Formula & Functional & Remark & Result \\
\hline
InxGa1−xAs (x = 0.625)/In0.125Al0.0625Ga0.8125As0.5Sb0.5 heterojunction (substrate: InP(001)) & ML-HSE06 with spin–orbit coupling & this method failed a lab check & valence-band edge of In0.625Ga0.375As above that of In0.125Al0.0625Ga0.8125As0.5Sb0.5 -0.37 eV \\
AlSb/InxAl1−xP (x = 0.5625) heterojunction (substrate: AlAs0.375Sb0.625(001)) & ML-HSE06 with spin–orbit coupling & this method failed a lab check & valence-band edge of AlSb above that of In0.5625Al0.4375P 0.79 eV \\
AlP/GaAs1−xSbx (x = 0.5) heterojunction (substrate: GaP(110)) & ML-HSE06 with spin–orbit coupling & this method failed a lab check & valence-band edge of AlP above that of GaAs0.5Sb0.5 -1.97 eV \\
Cd0.0625Mg0.9375Se0.5Te0.5/In0.4375Al0.5625Sb on GaSb(001) & ML-HSE06 with spin–orbit coupling & this method failed a lab check & valence-band edge of Cd0.0625Mg0.9375Se0.5Te0.5 above that of In0.4375Al0.5625Sb -1.64 eV \\